Estimated by a model fitted to DFT

formula, space group, case, method, remark, result
2H-MoS2, -, substitutional silicon on the sulfur sublattice beside substitutional scandium on the molybdenum sublattice, surrogate HSE06, shallow levels aren't counted, location of ε(-1/-2) above the valence band edge 0.81 eV
monoclinic HfO2, -, Na on Hf's site next to interstitial O, ML-HSE06, shallow levels aren't counted, +1/0 charge-state transition energy above the VBM 1.03 eV
zincite (ZnO), -, Be substituting for Zn adjacent to the Sn-on-Zn substitution, estimated HSE06, shallow levels aren't counted, +1/0 level relative to the VBM 2.51 eV
monoclinic ZrO2, -, complex of a La_Zr substitution and O on the Zr site, ML-HSE06, shallow levels aren't counted, (-4/-5) level measured from the valence band maximum 4.51 eV
Si2N2O, Cmc21, Mg on Si's site next to W on Si's site, ML-predicted HSE06, shallow levels aren't counted, +2/+1 level relative to the VBM 0.21 eV
c-Si, -, defect pair of a S substitutional and an interstitial vanadium atom, ML-predicted HSE06, shallow levels aren't counted, (2+/+) thermodynamic transition level above the valence band edge 0.04 eV
quartz-type GeO2, -, sulfur on the oxygen site paired with a potassium interstitial, ML-estimated HSE06, shallow levels aren't counted, ε(+3/+2) above the valence band maximum 0.78 eV
β-Ga2O3, -, one O atom in an interstitial position with B occupying one Ga site as its nearest neighbour, estimated HSE06, shallow levels aren't counted, thermodynamic charge transition level (+1/0) from the valence band 1.6 eV
InGaZnO4, P2/m, "B substituting for Zn paired with an O interstitial, an ordered alloy", ML-HSE06, shallow levels aren't counted, +1/-1 level relative to the VBM 2.16 eV
α-quartz SiO2, P3221, Zn on the Si sublattice adjacent to Mg at a site normally held by Si, ML-HSE06, shallow levels aren't counted, ε(-1/-2) above the valence band maximum 3.63 eV
bulk hexagonal BN, -, Si on B's site next to Sr on B's site, ML-predicted HSE06, shallow levels aren't counted, position of the +1/0 level above the VBM 1.53 eV
bulk 2H-WSe2, -, vacancy on the Se sublattice and the Li_W substitutional defect side by side, ML-HSE06, shallow levels aren't counted, transition level for -2/-3 relative to the VBM 1.42 eV